ML-r2SCAN gives Ba2 N3 Nb1 (space group C2/c) an electron polaron mass of 1.43 m_e.